Learned estimates of DFT results for materials that may not exist.

[ML-DFT (r2SCAN)] La2MgPdO6 [R-3]: vibrational free energy F_vib at T = 298 K = 30 meV per atom
[ML-DFT (r2SCAN)] Fe2MnO5 [No. 12]: cohesive energy = 5.1 eV/atom